## SrHfF6 in No. 14, F_i
ML-HSE06 results
remark: further charges may be stable
donor level (+/0) above E_v: 0.86 eV